formula & space group & case & method & remark & result \\
\hline
a-Y–Zr–Li–O–N (18.9 at.% Y, 17.6 at.% Zr, 6.4 at.% Li, 37.7 at.% O and 19.4 at.% N) & - & - & ML-r2SCAN+rVV10 & a learned potential made the glass & density 5.0 g/cm³ \\
Er$_5$Ir$_4$Si$_{10}$ & P4/mbm & - & ML-r2SCAN & - & plasma frequency 2.9 eV \\
Cs$_2$B$_2$O$_5$ & Pbcn & temperature: 300 & ML-r2SCAN & - & mean lattice thermal conductivity with one isotope of each element at 300 K by the Boltzmann equation in r2SCAN 0.7 W/(m K) \\
BaNb$_3$Ni$_2$ & C2/m & - & ML-r2SCAN+rVV10 & - & formation energy 0.0 eV per atom \\